Estimated by a model fitted to DFT

ML-HSE06 gives the Be_i-C_i pair in silicon an equilibrium binding energy at mid-gap of 2.11 eV.